Surrogate-model predictions

Formula; Method; Ideal work of separation [J/m²]
cubic RbBr(100) on a cubic Lu2Ti2O7(100) substrate; estimated r²SCAN+rVV10; 0.68
L12 VRh3(111) on a hexagonal TaSi2(0001) substrate; estimated r²SCAN+rVV10; 5.39